ML-r2SCAN+U predicts that triclinic Cu2 Mn1 O6 Pa1 (P1) (remark: without LO-TO splitting) has a highest zone-center phonon of 695 cm⁻¹.
ML-DFT-r2SCAN predicts that monoclinic O12 Pb1 Pt4 Sn1 (C2) (remark: without LO-TO splitting) has a highest zone-center phonon of 642 cm⁻¹.
ML-DFT-r2SCAN gives tetragonal Ge2 S16 Si3 Sn3 (P-4) (remark: without LO-TO splitting) a highest zone-center phonon of 561 cm⁻¹.
ML-r2SCAN+rVV10 predicts that orthorhombic Cl2 Np1 O1 (Immm) (remark: without LO-TO splitting) has a highest zone-center phonon of 503 cm⁻¹.